Approximate values from a learned model for possibly hypothetical materials (not first-principles results)

| formula | symmetry | method | estimated E<sub>gap</sub> [eV] |
|---|---|---|---|
| CaAl<sub>2</sub>O<sub>4</sub> | C2 | ML-HSEsol | 6.00 |
| TlPd<sub>4</sub>Rh<sub>5</sub>S<sub>14</sub> | C2/m | ML-DD-r2SCANH with spin-orbit coupling | 0.77 |
| CaTl<sub>2</sub>AgI<sub>5</sub> | P4mm | ML-DFT-HSE06 | 3.15 |
| CuCd<sub>2</sub>GaS<sub>4</sub> | Pmn2<sub>1</sub> | ML-DFT-HSE06 | 1.94 |
| CsKSiSe<sub>2</sub>S | C2/m | ML-DFT-HSE06 | 3.49 |
| Ba2Zn3O5 | Immm | ML-HSEsol | 2.53 |
| LiAgNiZn<sub>3</sub>Al<sub>2</sub>O<sub>8</sub> | P2 | ML-DFT-HSE06 | 2.58 |
| Nb<sub>12</sub>SiSbIr<sub>2</sub> | I4/mmm | ML-DFT-HSE06 | 0.00 |
| NbVIn<sub>4</sub>Te<sub>9</sub>Se | P1 | ML-DFT-HSE06 | 0.95 |
| La<sub>2</sub>NiBO<sub>6</sub> | Pm-3m | ML-DFT-HSE06 | 0.00 |
| BiSbO<sub>2</sub>Se | I4mm | ML-DFT-HSE06 | 1.19 |
| GeTlO<sub>2</sub> | Immm | ML-DFT-HSE06 | 1.65 |
| Al<sub>4</sub>In<sub>5</sub>PS<sub>12</sub> | P2 | ML-GW (G₀W₀@r2SCAN) | 3.09 |
| LiMg2BiTe | I212121 | ML-DFT-HSE06 | 1.90 |
| CaMg2In2N4 | P42/m | ML-DFT-HSE06 | 1.75 |
| GaCrO<sub>3</sub> | R-3 | ML-DFT-HSE06 | 4.92 |